ML estimates for known or invented materials.

We ran ML-r2SCAN on FeGa₂Te₄ (P4̄2m) and found that its phonon free energy at 600 K is -205 meV/atom. We ran ML-r2SCAN on FeSn2 (I4/mmm) and found that its phonon free energy at 600 K is -194 meV/atom. We ran ML-r²SCAN+U on Ba₄O₁₀Pd₃ (Cmce) and found that its phonon free energy at 600 K is -85 meV/atom. When Na3Mn4CrRh4S14 (R3) is calculated with ML-r2SCAN, the phonon free energy at 600 K is -114 meV/atom.